Rough figures, taken from calculations and perturbed at random

2H-moly disulfide, chlorine incorporated on the sulfur sublattice paired with a sulfur vacancy | approximate HSE06 | binding energy ((Cl_{S}–V_{S})⁰ formed from Cl_{S}⁺¹ + V_{S}⁻¹, isolated defects minus complex): 0.42 eV
beta-carborundum, nitrogen incorporated on the carbon sublattice paired with hydrogen in an interstitial position | approximate HSE06 | ε(+2/0) − Ev: 0.8 eV
ordered Hf0.5Zr0.5O2 [Pc], nitrogen incorporated on the oxygen sublattice paired with yttrium incorporated on the hafnium sublattice, long-range-ordered alloy | approximate HSE06 (remark: the host may rearrange around N_O–Y_Hf(+4); N_O–Y_Hf(+4) may not be converged) | ε(+4/+3) − Ev: 1.41 eV
baddeleyite-type hafnium(IV) oxide, indium incorporated on the hafnium sublattice paired with yttrium incorporated on the hafnium sublattice | approximate HSE06 (remark: the host may rearrange around In_Hf–Y_Hf(0)) | binding energy (neutral pair from neutral constituents, isolated defects minus complex): 1.13 eV
MgO [Fm-3m], vacancy of Mg next to a vacancy of O | approximate HSE06 | binding energy ((V_{Mg}–V_{O})⁻¹ formed from V_{Mg}⁻² + V_{O}⁺¹, isolated defects minus complex): 1.28 eV
wurtzite aluminium nitride, beryllium incorporated on the aluminum sublattice paired with zinc incorporated on the aluminum sublattice | approximate HSE06 | ε(0/−1) − Ev: 0.72 eV
elemental silicon-I, substitutional indium impurity paired with a substitutional selenium impurity | approximate HSE06 | binding energy ((In_{Si}–Se_{Si})⁰ formed from In_{Si}⁻¹ + Se_{Si}⁺¹, isolated defects minus complex): 1.2 eV
diamond-cubic Ge [Fd-3m], As on Ge's site next to Ga on Ge's site | approximate HSE06 | binding energy (neutral pair from neutral constituents, isolated defects minus complex): 1.73 eV
h-boron nitride [P6_3/mmc], magnesium incorporated on the boron sublattice | approximate HSE06 | ε(0/−1) − Ev: 2.12 eV
InGaZnO4 [P2/m], N on O's site next to a vacancy of In, an ordered alloy | approximate HSE06 (remark: N_O–v_In(+2) may not be converged) | ε(+2/+1) − Ev: 1.65 eV
zinc-blende indium monophosphide [F-43m], silicon incorporated on the indium sublattice paired with hydrogen in an interstitial position | approximate HSE06 | binding energy (EF at the VBM, isolated defects minus complex): -0.22 eV
rutile tin(IV) oxide, migration of the cobalt interstitial, q = +3 | approximate r²SCAN (remark: At the highest saddle the closed shell isn't the lowest electronic state; If the spin changes on the way, to 2 unpaired electrons, the barrier in r2SCAN could be as low as 1.11 eV; If the spin changes on the way, to 2 unpaired electrons, the barrier in HSE06 could be as low as 0.92 eV; If the spin changes on the way, to 4 unpaired electrons, the barrier in r2SCAN in the smaller cell could be as low as 1.18 eV) | [0 0 1] migration barrier: 2.67 eV
cubic gallium monoarsenide, beryllium incorporated on the gallium sublattice paired with a gallium vacancy | approximate HSE06 (remark: Be_Ga–v_Ga(0) can rearrange into a lower defect; the host may rearrange around Be_Ga–v_Ga(0); Be_Ga–v_Ga can rearrange into a lower defect) | Ec − ε(0/−1): 1.38 eV
cubic Y2O3 [Ia-3], F on O's site next to F on O's site | approximate HSE06 | binding energy ((F_{O}–F_{O})⁰ formed from F_{O}⁰ + F_{O}⁰, isolated defects minus complex): -0.1 eV
bixbyite diindium trioxide [Ia-3], hafnium incorporated on the indium sublattice paired with an indium vacancy | approximate HSE06 (remark: Hf_In–v_In(+2) can rearrange into a lower defect; the host may rearrange around Hf_In–v_In(+2); the host may rearrange around v_In(+1)) | binding energy ((Hf_{In}–V_{In})⁺² formed from Hf_{In}⁺¹ + V_{In}⁺¹, isolated defects minus complex): 0.65 eV
TaC [Fm-3m], Ni migration by the vacancy mechanism, rock-salt, on Ta's site, paired with a vacancy of Ta | approximate r²SCAN | migration barrier for 3D diffusion: 3.84 eV
wurtzite gallium mononitride [P6_3mc], zinc incorporated on the gallium sublattice paired with a gallium vacancy | approximate HSE06 (remark: Zn_Ga–v_Ga can rearrange into a lower defect) | binding energy ((Zn_{Ga}–V_{Ga})⁻¹ formed from Zn_{Ga}⁻¹ + V_{Ga}⁰, isolated defects minus complex): 0 eV
rhombohedral lanthanum aluminium oxide [R-3c], strontium incorporated on the lanthanum sublattice paired with hydrogen in an interstitial position | approximate HSE06 | binding energy ((Sr_{La}–H_{i})⁻² formed from Sr_{La}⁻¹ + H_{i}⁻¹, isolated defects minus complex): -0.35 eV
α-quartz SiO2 [P3221], C on Si's site next to Ge on Si's site | approximate HSE06 (remark: the host may rearrange around C_Si–Ge_Si(-2)) | binding energy ((C_{Si}–Ge_{Si})⁻² formed from C_{Si}⁰ + Ge_{Si}⁻¹ + e⁻, isolated defects minus complex): 1.83 eV
zinc-blende SiGe [F-43m], interstitial O next to interstitial O, an ordered alloy | approximate HSE06 | binding energy (neutral pair from neutral constituents, isolated defects minus complex): 0.72 eV
monoclinic gallium sesquioxide, magnesium incorporated on the gallium sublattice paired with zinc incorporated on the gallium sublattice | approximate HSE06 | binding energy (neutral pair from neutral constituents, isolated defects minus complex): 0.4 eV
CuAu-I ordered In0.5Ga0.5As, zinc incorporated on the gallium sublattice paired with zinc incorporated on the gallium sublattice, long-range-ordered alloy | approximate HSE06 | binding energy (EF at the VBM, isolated defects minus complex): -0.49 eV
monoclinic zirconium(IV) oxide, aluminum incorporated on the zirconium sublattice paired with chlorine incorporated on the oxygen sublattice | approximate HSE06 | binding energy (neutral pair from neutral constituents, isolated defects minus complex): 5.72 eV
alpha-aluminum(III) oxide [R-3c], fluorine incorporated on the oxygen sublattice paired with lanthanum incorporated on the aluminum sublattice | approximate HSE06 | binding energy ((F_{O}–La_{Al})⁻¹ formed from F_{O}⁻¹ + La_{Al}⁰, isolated defects minus complex): 1.65 eV
hafnon (hafnium(IV) silicate), boron incorporated on the silicon sublattice paired with an oxygen vacancy | approximate HSE06 | binding energy (EF at the VBM, isolated defects minus complex): 1.49 eV
cubic boron monoarsenide [F-43m], arsenic vacancy paired with hydrogen in an interstitial position | approximate HSE06 (remark: v_As–H_i(0) can rearrange into a lower defect; v_As–H_i can rearrange into a lower defect; v_As(0) can rearrange into a lower defect) | binding energy ((V_{As}–H_{i})⁰ formed from V_{As}⁰ + H_{i}⁰, isolated defects minus complex): 3.92 eV
zincite (zinc monoxide), chlorine incorporated on the oxygen sublattice paired with gallium incorporated on the zinc sublattice | approximate HSE06 | binding energy (EF at the VBM, isolated defects minus complex): -1.06 eV
CaF2 [Fm-3m], H migration by the interstitial mechanism, fluorite-type, charge +1 | approximate r²SCAN | migration barrier for 3D diffusion: 0.57 eV